Values estimated by a neural network for known or invented materials.

ML-r2SCAN, quasi-harmonic to first order run on triclinic Ho₆MgSbP₅Rh₂ (#1) finished: mean linear thermal expansion coefficient at 300 K from r2SCAN = 10.2 ppm/K
ML-r2SCAN run on tetragonal Fe₂PtAl (#107) finished: orientation-averaged linear expansion coefficient α(300 K) = 11.1 ppm/K